ML-r2SCAN+U shifted to the HSE06 gap gives monoclinic Gd2Nb3V2SbO14 in C2/m, no. 12 a refractive index at 589 nm (along c) of 2.7.
ML-r2SCAN+rVV10 shifted to the HSE06 gap gives trigonal Bi4CdS7 in P-3m1, no. 164 a refractive index at 589 nm (along c) of 3.9.
ML-r2SCAN+rVV10 shifted to the HSE06 gap gives tetragonal K2TiI2Br4 in I4/mmm, no. 139 a refractive index at 589 nm (along c) of 2.6.
ML-r2SCAN+rVV10 shifted to the HSE06 gap predicts that orthorhombic SF4 in P212121, no. 19 has a refractive index at 589 nm (along c) of 1.5.
ML-r2SCAN shifted to the HSE06 gap gives orthorhombic CaMgO2 in Pnma, no. 62 a refractive index at 589 nm (along c) of 1.8.
ML-r2SCAN+rVV10 shifted to the HSE06 gap predicts that Tl2Ge3Te2S2 in R32 has a refractive index at 589 nm (along c) of 4.4.
ML-r2SCAN shifted to the HSE06 gap predicts that monoclinic BaSr3N2H2 in Cm, no. 8 has a refractive index at 589 nm (along c) of 2.5.
ML-r2SCAN shifted to the HSE06 gap predicts that tetragonal La2HfN2Se2 in I4/mmm, no. 139 has a refractive index at 589 nm (along c) of 3.1.
ML-r2SCAN+rVV10 shifted to the HSE06 gap predicts that orthorhombic CsNaZnS2 in Cmme, no. 67 has a refractive index at 589 nm (along c) of 2.1.
ML-r2SCAN+rVV10 shifted to the HSE06 gap predicts that orthorhombic As2S3 in Pnma, no. 62 has a refractive index at 589 nm (along c) of 3.8.
ML-r2SCAN shifted to the HSE06 gap predicts that Ta4Ag4H3O6F9 in P212121 has a refractive index at 589 nm (along c) of 1.9.